Learned estimates of DFT results for real and hypothetical materials (not first-principles results).

Formula	Space group	System	Theory	Remark	Result
PtTe/single-layer PtTe$_{2}$ junction	-	-	ML-r2SCAN+rVV10 with HSE06 band edges	this method failed a lab check	electron barrier 0.79 eV
LaMg deposited on a-ZrO$_{2}$	-	-	ML-r²SCAN	a learned potential made the glass	unrelaxed work of separation 3.26 J/m²
Ca2ThSeS3O8	P-1	-	ML-r2SCAN+rVV10	-	formation energy -2.46 eV per atom
interface of La$_{0.5}$Bi$_{0.5}$Al$_{0.75}$Sc$_{0.25}$O$_{3}$ with BaTiO$_{3}$, pseudomorphic on SrTiO$_{3}$(001)	-	-	an ML model of a dielectric-dependent hybrid with spin–orbit coupling	this method failed a lab check	electron barrier from the first layer into the second -1.24 eV
(110)-oriented NaSc6NbBi2S14 surface	No. 42	from the bulk band edges	ML-r2SCAN+rVV10	-	ionization energy 4.91 eV
lanthanum iron silicide La$_{3}$Fe$_{2}$Si$_{4}$	Amm2	(111) facet	ML-r²SCAN	-	work function 3.34 eV
interface of Ba$_{0.5}$Pb$_{0.5}$Zr$_{0.5}$Ge$_{0.5}$O$_{3}$ with AgTaO$_{3}$, pseudomorphic on SrTiO$_{3}$(001)	-	-	an ML model of a dielectric-dependent hybrid with spin–orbit coupling	this method failed a lab check	electron barrier from the first layer into the second -1.02 eV
copper aluminum selenide CuAl$_{5}$Se$_{8}$	P-42m	-	ML-r²SCAN	-	hole mass 1.71 m_e